A fitted model's guesses for possibly hypothetical materials (not simulated directly).

| Crystal | Space group | System | Theory | E$_{vac}$ − E$_{CBM}$ [eV] |
|---|---|---|---|---|
| tetragonal Cs$_{2}$KLaF$_{6}$ | I-4m2 | (001) surface plane, from the bulk band edges | ML-r2SCAN+rVV10 | -0.32 |